Calculated results with some random noise added

monoclinic hafnium oxide, scandium–tungsten defect pair (Sc(Hf)–W(Hf))
functional: approximate DFT-HSE06
double acceptor level (2-/1-) above Ev: 4.91 eV

bixbyite yttrium oxide, silicon–zirconium defect pair (Si(Y)–Zr(Y))
functional: approximate DFT-HSE06
triple donor level (2+/3+) above Ev: 0.34 eV